hexagonal CSc in P6̄2m by ML-r2SCAN meta-GGA → plasma energy 3.00 eV
NiAl(110) on TiAl-ended Ti3AlN(001) (antiperovskite structure) by ML-r²SCAN+rVV10 (remark: this method failed a lab check) → work of separation W_sep 3.04 J m⁻²
CoCr gate on a-HfO₂, interfacial oxygen 2 nm⁻² by ML-r2SCAN meta-GGA (remark: a learned potential made the glass) → unrelaxed Wad 2.73 J m⁻²
amorphous Si46Hf42Y12 oxynitride with 50% N by ML-r²SCAN+rVV10 (remark: a learned potential made the glass) → Young's modulus (Y) 146 GPa
Y4Sn2C in I4/mmm, neutral Sn vacancy, Sn-rich by ML-r2SCAN meta-GGA → defect formation enthalpy ΔHf 3.39 eV
rhombohedral B₆O₁₈Pb₇Rh in R3̄ by ML-r2SCAN meta-GGA → modulus of rigidity 24.1 GPa
triclinic Nb₃S₂₄Sc₁₁ in P1 by ML-r2SCAN meta-GGA (remark: without LO-TO splitting) → ω_max(Γ) 398 cm^-1
monoclinic Br₂FrRe₃Se₄ in P2₁/c by ML-r²SCAN+rVV10 → mh 3.7 m0
Cu(100) contact to In₂O₃(100) by ML-r²SCAN+rVV10 with HSE06 band edges (remark: this method failed a lab check) → electron Schottky barrier -0.09 eV
monoclinic Cd₃P₄Sn₂ in P2₁/c, P vacancy by ML-DD-RSH-CAM (remark: further charges may be stable) → transition level ε(0/+) measured from the VBM 0.74 eV
rhombohedral AsCdSSc in R3m, C on the As site, defect formation energy minimized over growth conditions by ML-r²SCAN+rVV10 with HSE06 band edges (remark: further charges may be stable) → energy of defect formation with the Fermi level at the gap centre 1.88 eV
P-3m1 HfS2(0001) on Fd-3m ZrMo2(111) by ML-r²SCAN+rVV10 (remark: this method failed a lab check) → work of separation W_sep 2.25 J m⁻²